Output of a DFT surrogate for real and hypothetical materials (not first-principles results):

Compound & Symmetry & Functional & F_vib including zero-point energy at 600 K [meV per atom] \\
\hline
orthorhombic Ag2HgGeSeS3 & Pmn2_1, orthorhombic & ML-r2SCAN+rVV10 & -200 \\
triclinic CoSnF6 & P-1, triclinic & ML-r2SCAN+U & -87 \\
LuGe3N5 & P212121 & ML-r²SCAN & -25 \\
Na6Pb2O7 & P-1 & ML-r²SCAN & -96 \\
Ba2MnF6 & Fdd2 & ML-r2SCAN+U & -139 \\
Gd3(BO3)S3 & P-1 & ML-r²SCAN & -78 \\
orthorhombic Sr6CaSn(AlO3)6 & Imm2, orthorhombic & ML-r²SCAN & -47 \\
Ag3WS4 & P-43m & ML-r²SCAN & -186 \\